Read every value below as a machine-learned estimate of what the stated method would give, not as a calculation or measurement. Some random noise has been added.

The short answer is that the ML-r2SCAN interfacial segregation energy (energy at the preferred interface site, taking the semiconductor interior as zero) for Be at a site normally held by Si at an interface site in the Mo3Si (A15)/Si(111) stack (remark: an idealized interface) is -2.11 eV.
[ML-r2SCAN] The solute segregation energy (energy with the dopant at its preferred interface site less that with it in the semiconductor) for the Rh2Si/Si(111) interface with interstitial C (remark: an idealized interface) is -1.44 eV.
The short answer is that the ML-r2SCAN interfacial segregation energy (energy at the preferred interface site, taking the semiconductor interior as zero) for an interstitial Au atom at the boundary between SiGe(100) and a film of HfSi (remark: an idealized interface) is about -2.8 eV.
ML-r2SCAN | interstitial Sc at the interface of NbB on Si(100) (remark: an idealized interface) | segregation energy per atom (most stable interface position minus a position inside the semiconductor) | -3.1 eV
For an interface between HfSi and SiGe(100) containing the Ga_Si substitutional defect (remark: an idealized interface), the bulk-to-interface segregation energy expected from ML-r2SCAN is -0.10 eV.
For substitutional P on the Si site where ReSi meets Si(111) (remark: an idealized interface), ML-r2SCAN gives the interfacial segregation energy (energy at the preferred interface site, taking the semiconductor interior as zero) as -0.3 eV.
For the Cu interstitial at the interface between RhSi and Si(110) (remark: an idealized interface), the dopant segregation energy at the ML-r2SCAN level of theory is about -1.53 eV.
Estimated bulk-to-interface segregation energy for W at an interstitial site at the buried interface of NiGa (CsCl type)-covered Si(111) (remark: an idealized interface) (ML-r2SCAN): about -3.4 eV.
Within the ML-r2SCAN approximation, the interfacial segregation energy (energy at the preferred interface site, taking the semiconductor interior as zero) for an interface between amorphous AlO1.29N0.14 and Si(100) containing Cu at an interstitial site (remark: an idealized interface; a learned potential made the glass) takes the value -0.67 eV.
Q: What is the ML-r2SCAN best-site segregation energy (interface minus semiconductor interior) for an interstitial Fe atom at the boundary between Si(111) and a film of Pt2Sn3 (remark: an idealized interface)? A: -0.6 eV.
Applied to one N atom in place of a host Si atom at the plane of contact between Os and Si(111) (remark: an idealized interface), ML-r2SCAN gives the segregation energy (dopant energy at the best interface site minus that inside the semiconductor) as -2.12 eV.
The ML-r2SCAN data give the segregation energy (best interface site versus semiconductor bulk, negative values favour pile-up) for one Si atom in place of a host Ge atom sitting between the NiB (relaxed from COD 9008947) film and the Ge(110) surface (remark: an idealized interface) as about -0.5 eV.
Density functional theory with ML-r2SCAN puts the bulk-to-interface transfer energy (dopant energy at the best interface site minus that in the semiconductor) for Ge on the Si sublattice at the interface of PtGe2 on Si(110) (remark: an idealized interface) at 0.1 eV.
Evaluating the dopant segregation energy (positive if the dopant prefers the semiconductor interior to every interface site) for one Fe atom in an interstitial position at the buried interface of amorphous HfSiO4-covered Si(100) (remark: an idealized interface; a learned potential made the glass) with ML-r2SCAN gives -0.1 eV.
Note on S at an interstitial site at the junction of CoSi2 and Ge(110) (remark: an idealized interface): interfacial segregation energy (energy at the preferred interface site, taking the semiconductor interior as zero) with ML-r2SCAN is -1.1 eV.
With ML-r2SCAN, the segregation energy (minimum dopant energy over interface sites minus its energy within the semiconductor) for one Sc atom in an interstitial position at the interface between WNi4 and Si(100) (remark: an idealized interface) is -2.54 eV.
Checked the ML-r2SCAN segregation energy (best interface site versus semiconductor bulk, negative values favour pile-up) for interstitial Li at the plane of contact between amorphous CaO and Si(100) (remark: an idealized interface; a learned potential made the glass) and got -1.0 eV.
Going by ML-r2SCAN, the dopant segregation energy (positive if the dopant prefers the semiconductor interior to every interface site) for an interface between ErS and Si(111) containing Ge substituting for Si (remark: an idealized interface) should be about 0.0 eV.
